A fitted model's guesses for possibly hypothetical materials (not first-principles results):

With ML-r²SCAN, we obtain for Sr2YZn4Sn (P6_3/m, No. 176) a ρ(300 K) of 69 μΩ-cm.

With ML-r²SCAN, we obtain for ThNiSn (Pnma, No. 62) a ρ(300 K) of 91 μΩ-cm.

Calculations on cubic UNi2Sn with ML-PBEsol + spin-orbit coupling yield a ρ(300 K) of 117 μΩ-cm.

With ML-GGA-PBEsol, we obtain for Mn3Ni2 (P4/mbm) a ρ(300 K) of 24.4 μΩ-cm.